Learned estimates of DFT results for known or invented materials.

We ran ML-r2SCAN, quasi-harmonic to first order on HfMg6Ti3Sn2 in Cmmm and found that its mean linear thermal expansion coefficient at 300 K from r2SCAN is 13.7 ppm/°C. We ran ML-r2SCAN, quasi-harmonic to first order on KTa3O8 in P2_1/c and found that its mean linear thermal expansion coefficient at 300 K from r2SCAN is 7.7 ppm/°C.